| formula | space group | system | method | remark | result |
|---|---|---|---|---|---|
| WSSe monolayer (Se side down) contacted by NiAl(110) | - | - | ML-r²SCAN+rVV10 with HSE06 band edges | this method failed a lab check | Φ$_{Bn}$ 1.08 eV |
| InGaAs (In fraction 0.5)–Hg$_{0.4375}$Zn$_{0.125}$Mg$_{0.4375}$S$_{0.75}$Te$_{0.25}$ heterointerface, strained to InP (001) | - | - | ML-HSE06+SOC | this method failed a lab check | valence band lineup (In$_{0.5}$Ga$_{0.5}$As measured from Hg$_{0.4375}$Zn$_{0.125}$Mg$_{0.4375}$S$_{0.75}$Te$_{0.25}$) 0.67 eV |
| AuReP$_2$(0001) surface | P6$_3$/mmc | - | ML-r²SCAN | - | surface energy σ 1.40 J/m^2 |
| AlAsP (P fraction 0.625)–Al$_{0.375}$Ga$_{0.625}$As$_{0.625}$P$_{0.375}$ heterointerface, strained to GaAs (001) | - | - | ML-HSE06+SOC | this method failed a lab check | valence band lineup (AlAs$_{0.375}$P$_{0.625}$ measured from Al$_{0.375}$Ga$_{0.625}$As$_{0.625}$P$_{0.375}$) -0.45 eV |
| LaB$_6$(100) surface | Pm-3m | - | ML-r²SCAN | - | work function 3.41 eV |
| Mo host with Cd solute at T = 400 K | - | - | ML-r²SCAN | - | free energy of solute segregation to grain boundaries -1.04 eV |
| LaSe–InGaP$_2$(001) interface | - | - | ML-r²SCAN with HSE06 band edges | this method failed a lab check | Φ$_{Bn}$ 0.89 eV |
| Ba2CoPoS3O3 | P63/mmc | - | ML-r²SCAN | - | B$_0$ 60 GPa |
| K10Mg5Ti5Se8S12 | P-1 | - | ML-r²SCAN+rVV10 | - | predicted VBM–CBM gap 1.71 eV |
| GeV$_3$OS$_4$ | Pbam | neutral vanadium vacancy, in the vanadium-rich limit | ML-r²SCAN+rVV10 | - | formation energy 2.79 eV |
| HgLaAlO$_4$ | I4mm | - | ML-r²SCAN | - | low-frequency dielectric constant 28.3 |
| Cs3Rb3Cu6P4 | P-1 | - | ML-r²SCAN+rVV10 | - | conduction-band effective mass 0.54 m_0 |
| amorphous P18Co9S73 | - | - | ML-r²SCAN | a learned potential made the glass | low-frequency dielectric constant 7.32 |
| amorphous Sb24Ge7Se46Te23 | - | - | ML-HSE06 | a learned potential made the glass | predicted electronic band gap ignoring tail states 1.61 eV |
| TlGa$_{11}$As$_{12}$ | P1 | temp. 300 K | ML-r²SCAN | - | κ$_L$ (isotopically pure) 14.6 W m-1 K-1 |
| Ti$_2$AgAl | P4/mmm | - | ML-r²SCAN | - | shear modulus 57 GPa |